Predictions of a model fitted to DFT for known or invented materials:

Task: estimate the ML-r2SCAN+rVV10 result for a-Si$_{31.9}$Ca$_{9.5}$O$_{29.3}$N$_{29.3}$ (remark: a learned potential made the glass).
Answer: density 2.82 g/cm³

Q: What does ML-r2SCAN+rVV10 give for amorphous barium hafnium zinc oxide (Ba$_{0.55}$Hf$_{0.38}$Zn$_{0.07}$O$_{1.38}$) (remark: a learned potential made the glass)?
A: The density is 6.63 g/cm³.